Surrogate-model predictions

ML-r²SCAN+rVV10 gives TaAs(001) [I41md] on FeAl6(111) [Cmcm] a work of separation of 3.76 J/m².
ML-r²SCAN+rVV10 predicts that a film of TiN(001) on Mo-terminated Mo3Si(001) (remark: this method has passed no lab check, and failed one on pairs that react) has a work of separation of 2.37 J/m².
ML-r²SCAN+rVV10 predicts that Pm-3n V3Ge(100) on Cmce P(010) (remark: this method failed a lab check: work of separation) has a work of separation of 2.75 J/m².
ML-r²SCAN+rVV10 predicts that I4/mmm WSi2(001) on P-62m Yb3Si5(10-11) has a work of separation of 2.13 J/m².